Task: estimate the ML-HSE06 result for an As vacancy (V_As) in BeInAsTe in #156 (remark: further charges may be stable).
Answer: (0/+) defect level above the top of the valence band 0.46 eV

Task: estimate the ML-r2SCAN result for Fe₅Te₂Se₃S₅ in #14 (at 300 K).
Answer: isotopically pure κph 11.6 W/m·K

Q: What does ML-r²SCAN+rVV10 give for Ag (001) deposited on C40-type TaSi₂ (101̄1) (remark: this method failed a lab check)?
A: The interfacial cleavage energy is 2.26 J m-2.

Q: What does ML-r²SCAN+rVV10 with HSE06 band edges give for a fcc Au (111)/tetragonal InGaAs₂ (100) [zincblende (110)] Schottky contact (remark: this method failed a lab check)?
A: The n-type barrier height is 0.12 eV.